ML estimates (not calculations).

Formula	Space group	Functional	Result
ErPtGe	Pnma	ML-r²SCAN	plasma energy in r2SCAN 4.16 eV
P1 Sc2 Te1	P6_3/mmc	ML-r²SCAN	plasma frequency 3.26 eV
La2V6Sn3	P-62m	ML-r²SCAN	plasma frequency 1.43 eV
Pd2 Sb2 Y1	I4/mmm	ML-r²SCAN	plasma frequency 4.34 eV
Cu3 Na9 S8 Se24 Ti12	R-3m	ML-r2SCAN+rVV10	plasma frequency 1.22 eV
Cu2 Dy1 Ni2	I4/mmm	ML-r²SCAN	plasma energy in r2SCAN 4.53 eV
Ge1 Ir5	C2/m	ML-r²SCAN	plasma frequency 4.41 eV
Al5 La1 Ni1 Rh1	P-3m1	ML-r²SCAN	plasma frequency 4.44 eV
Au4 Cu2 Lu3	C2/m	ML-r²SCAN	plasma frequency 4.73 eV
Bi9 La1 Pt3	R32	ML-r²SCAN	plasma frequency 2.70 eV
Mn1 Nb1 P1	P-62m	ML-r²SCAN	plasma frequency 2.23 eV
ordered Sc2Zn16In0.5Ga0.5	R3m	ML-r²SCAN	plasma frequency 3.85 eV
Cu1 Rb1 Si2	Fd-3m	ML-r²SCAN	plasma frequency 2.33 eV
Au1 Ni1 Si2	P2_1/m	ML-r²SCAN	plasma energy in r2SCAN 5.10 eV
Sb3 Se4	C2/m	ML-r²SCAN	plasma energy in r2SCAN 2.91 eV
La1 Mn4 Sn6	I-42m	ML-r²SCAN	plasma frequency 2.06 eV
La3CN	Ima2	ML-r2SCAN+rVV10	plasma frequency 2.51 eV
Mg3 Nb6 Sb1 Zr6	P4/mmm	ML-r²SCAN	plasma frequency 3.43 eV
Ag1 Hf1 N1 Zr2	P4/mmm	ML-r²SCAN	plasma frequency 3.79 eV
Ce1 Ga2 Ge2 Sr2	Immm	ML-r²SCAN	plasma frequency 2.10 eV
Al1 Ti2 Zn5	I4/mmm	ML-r²SCAN	plasma frequency 4.34 eV
Ga15 O24 Sn1	R-3	ML-r²SCAN	plasma frequency 2.21 eV
Ga2 Ni4 Sn3 Zn1	P-4m2	ML-r²SCAN	plasma frequency 5.68 eV
Ca3MgIn15Cu20Ag	R32	ML-r²SCAN	plasma frequency 4.64 eV
SrAgMnTe3	P31m	ML-r2SCAN+rVV10	plasma frequency 1.75 eV
Mg4 Pd27 Tl1 Y7	I4mm	ML-r²SCAN	plasma frequency 3.18 eV
Cr1 Hf2 In1	P4/mmm	ML-r²SCAN	plasma frequency 3.39 eV
Mn8 Mo1 Nb3	P1	ML-r²SCAN	plasma frequency 1.31 eV
Cu1 Rh2 Si1	P4/mmm	ML-r²SCAN	plasma frequency 5.08 eV
Al1 Co1 La3	C2/m	ML-r2SCAN, from the Fermi surface	mean plasma frequency 2.30 eV
As3 Ba1 Ru5	Cmcm	ML-r²SCAN	plasma frequency 2.23 eV
Mo1 Pt6 Ta1	Pmm2	ML-r²SCAN	plasma frequency 3.47 eV